CaNi₅Pt₄₂ [C2/m, #12] | ML-r²SCAN | interband ε2 at 1 eV: 61
La6CO2S3 [C2/m] | ML-r²SCAN (remark: probably metallic, and in good metals electrons carry most of the heat) | minimum phonon thermal conductivity: 0.782 W/m-K